ML-r2SCAN meta-GGA predicts that Au3 P7 Sn1 (P21/m) has a maximum phonon gap width Δω_max of 37 cm-1.
ML-r²SCAN+U gives Fe1 Mn1 O5 Sr2 (Pnma) a maximum phonon gap width Δω_max of 31 cm-1.
ML-r2SCAN meta-GGA predicts that Cl3 Cs3 Ga4 O22 Si2 (P-62m) has a maximum phonon gap width Δω_max of 138 cm-1.
ML-r²SCAN+rVV10 predicts that Bi1 Ca3 N1 (P63/mmc) has a maximum phonon gap width Δω_max of 45 cm-1.
ML-r2SCAN meta-GGA predicts that Mg2 Nb1 Sn1 (Fm-3m) has a maximum phonon gap width Δω_max of 14 cm-1.
ML-r²SCAN+rVV10 gives Ag2 Cd1 O4 Si1 (I-4) a maximum phonon gap width Δω_max of 276 cm-1.
ML-r2SCAN meta-GGA gives Nb1 O18 Sc6 Sr7 (R-3) a maximum phonon gap width Δω_max of 23 cm-1.
ML-r2SCAN meta-GGA predicts that Au2 Br8 Cs1 O24 Rb1 (C2) has a maximum phonon gap width Δω_max of 138 cm-1.
ML-r2SCAN meta-GGA predicts that Ag1 O6 Te1 Zr1 (P-31c) has a maximum phonon gap width Δω_max of 49 cm-1.
ML-r2SCAN meta-GGA gives Fe2 Ga1 Pu2 Sn1 (P-3) a maximum phonon gap width Δω_max of 14 cm-1.
ML-r²SCAN+rVV10 predicts that Bi2 Cs2 Sr1 Te1 (P-4m2) has a maximum phonon gap width Δω_max of 11 cm-1.
ML-r²SCAN+U+rVV10 predicts that F29 Mo7 O1 V1 (P21) has a maximum phonon gap width Δω_max of 65 cm-1.
ML-r²SCAN+rVV10 gives In3 Se8 Y3 Zr1 (R-3m) a maximum phonon gap width Δω_max of 0 cm-1.
ML-r2SCAN meta-GGA gives Sn3Ir (Pm-3n) a maximum phonon gap width Δω_max of 0 cm-1.
ML-r²SCAN+rVV10 predicts that Na8Sr2Hf2Te9S (P-1) has a maximum phonon gap width Δω_max of 30 cm-1.
ML-r2SCAN meta-GGA predicts that As1 In2 Pt8 (P4/mmm) has a maximum phonon gap width Δω_max of 12 cm-1.